{"formula": "a-Ir₂₀Ge₈₀ (2.448 g/cm3)", "xc": "ML-r2SCAN+rVV10", "remark": "a learned potential made the glass", "formation energy per atom [eV/atom]": 0.1}